Machine-learning estimates, not calculations

1. alpha-Ge, N at a substitutional site neighboring a F interstitial defect (N(Ge)–F(i)): ML-hybrid DFT (HSE06) binding energy (positive if they attract) (Fermi level at the valence band's top) 0.89 eV
2. MgO in No. 225, substitutional Li impurity at the Mg site neighboring a substitutional N impurity at the O site (Li(Mg)–N(O)): ML-estimated hybrid DFT (HSE06) (remark: shallow levels aren't counted) transition level above valence band (+2/0) 1.08 eV
3. rhombohedral LiTaO3, As(i) diffusion, q = +3: ML-predicted DFT (r2SCAN) migration barrier 1.85 eV
4. rutile TiO2 in No. 136, substitutional Mg impurity at the Ti site neighboring a substitutional Ta impurity at the Ti site (Mg(Ti)–Ta(Ti)): ML-predicted hybrid DFT (HSE06) binding energy (positive if they attract) (Fermi level at the host's own trapped hole's level) 0.14 eV
5. bixbyite In2O3 in No. 206, substitutional Ta impurity at the In site neighboring a substitutional W impurity at the In site (Ta(In)–W(In)): ML-predicted hybrid DFT (HSE06) binding energy (positive if they attract) (Fermi level at the conduction band's bottom) -0.84 eV
6. monoclinic ZrO2, substitutional Ge impurity at the Zr site neighboring a substitutional Si impurity at the Zr site (Ge(Zr)–Si(Zr)): ML-estimated hybrid DFT (HSE06) (remark: shallow levels aren't counted) transition level above valence band (0/-2) 3.73 eV
7. rutile SnO2 in P42/mnm, Ba on Sn's site next to Ba on Sn's site: estimated hybrid DFT (HSE06) (remark: shallow levels aren't counted) transition level above valence band (0/-2) 1.64 eV
8. zinc-blende GaP in F-43m, Al on Ga's site next to Si on P's site: ML-predicted hybrid DFT (HSE06) (remark: shallow levels aren't counted) transition level above valence band (0/-1) 0.05 eV
9. α-quartz SiO2, substitutional Se impurity at the O site neighboring a Cr interstitial defect (Se(O)–Cr(i)): ML-estimated hybrid DFT (HSE06) binding energy (positive if they attract) (Se_O(0) + Cr_i(0) → Se_O–Cr_i(0)) 0.58 eV
10. monoclinic HfO2 in P21/c, Sc on Hf's site next to interstitial Co: estimated hybrid DFT (HSE06) binding energy (positive if they attract) (Sc_Hf(-1) + Co_i(+2) → Sc_Hf–Co_i(+1)) 0.8 eV
11. α-quartz GeO2, Cr(i) diffusion, q = +1: ML-DFT (r2SCAN) migration barrier 0.28 eV
12. α-Al2O3 in R-3c, Fe on Al's site next to a vacancy of O: estimated hybrid DFT (HSE06) (remark: shallow levels aren't counted) transition level below conduction band (+3/+2) 7.96 eV
13. bixbyite Sc2O3, Ge(i) diffusion, q = +4: estimated DFT (r2SCAN) migration barrier 1.99 eV
14. rhombohedral LaAlO3 in R-3c, Al on O's site next to interstitial C: ML-predicted hybrid DFT (HSE06) binding energy (positive if they attract) (Fermi level at mid-gap) 2.11 eV
15. HfSiO4 in I41/amd, Mg on Hf's site next to Mg on Si's site: ML-predicted hybrid DFT (HSE06) (remark: shallow levels aren't counted) transition level above valence band (-2/-3) 2.42 eV
16. C in Fd-3m, Co on C's site next to K on C's site: estimated hybrid DFT (HSE06) binding energy (positive if they attract) (Co_C(-1) + K_C(-2) → Co_C–K_C(-3)) 2.78 eV
17. beta-Ga2O3 in C2/m, F on O's site next to Mn on Ga's site: ML-estimated hybrid DFT (HSE06) binding energy (positive if they attract) (Fermi level at the host's own trapped hole's level) -0.78 eV
18. wurtzite GaN in P63mc, As on Ga's site next to C on N's site: surrogate hybrid DFT (HSE06) binding energy (positive if they attract) (As_Ga(0) + C_N(-1) → As_Ga–C_N(-1)) 0.7 eV
19. h-BN, substitutional Ga impurity at the B site neighboring a substitutional Si impurity at the N site (Ga(B)–Si(N)): ML-hybrid DFT (HSE06) binding energy (positive if they attract) (Ga_B(0) + Si_N(+2) + h⁺ → Ga_B–Si_N(+3)) 2.58 eV
20. 4H-SiC in P63mc, O on C's site next to Zn on C's site: ML-hybrid DFT (HSE06) (remark: shallow levels aren't counted) transition level above valence band (0/-2) 2.87 eV
21. zinc-blende CdTe, C(i) diffusion, q = -2: surrogate DFT (r2SCAN) migration barrier 0.86 eV
22. tetragonal SrTiO3 in I4/mcm, K on Ti's site next to Y on Ti's site: ML-hybrid DFT (HSE06) (remark: shallow levels aren't counted) transition level above valence band (0/-2) 0.91 eV
23. cubic Y2O3 in Ia-3, C on O's site next to Ta on Y's site: ML-predicted hybrid DFT (HSE06) binding energy (positive if they attract) (C_O(+6) + Ta_Y(+2) → C_O–Ta_Y(+8)) -2.27 eV
24. zircon-type ZrSiO4, Hf(i) diffusion, q = +4: ML-predicted hybrid DFT (HSE06) migration barrier 1.22 eV
25. wurtzite ZnO in No. 186, substitutional Si impurity at the Zn site neighboring a N interstitial defect (Si(Zn)–N(i)): ML-estimated hybrid DFT (HSE06) binding energy (positive if they attract) (Si_Zn(+2) + N_i(-1) → Si_Zn–N_i(+1)) 1.78 eV
26. zinc-blende InP in No. 216, substitutional I impurity at the P site neighboring a substitutional Nb impurity at the In site (I(P)–Nb(In)): ML-hybrid DFT (HSE06) (remark: shallow levels aren't counted) transition level above valence band (+2/0) 1.2 eV
27. ordered crystalline InGaZnO4, Nb(i) diffusion, q = +3: estimated hybrid DFT (HSE06) migration barrier 1.2 eV
28. zinc-blende Si0.5Ge0.5 in No. 216, substitutional S impurity at the Si site neighboring an O interstitial defect (S(Si)–O(i)), alloy in an ordered configuration: ML-predicted hybrid DFT (HSE06) binding energy (positive if they attract) (S_Si(+2) + O_i(0) → S_Si–O_i(+2)) 0.27 eV
29. wurtzite BeO, S(i) diffusion, q = 0: ML-predicted DFT (r2SCAN) migration barrier 1.48 eV
30. wurtzite AlN, substitutional Ge impurity at the Al site neighboring a substitutional Se impurity at the N site (Ge(Al)–Se(N)): surrogate hybrid DFT (HSE06) (remark: shallow levels aren't counted) transition level above valence band (+2/0) 3.79 eV
31. Si2N2O in No. 36, substitutional S impurity at the O site neighboring a substitutional Sb impurity at the Si site (S(O)–Sb(Si)): surrogate hybrid DFT (HSE06) (remark: shallow levels aren't counted) transition level above valence band (+1/-1) 3.76 eV
32. ZB GaAs, substitutional Al impurity at the Ga site neighboring a substitutional Li impurity at the Ga site (Al(Ga)–Li(Ga)): surrogate hybrid DFT (HSE06) binding energy (positive if they attract) (Fermi level at the conduction band's bottom) -0.02 eV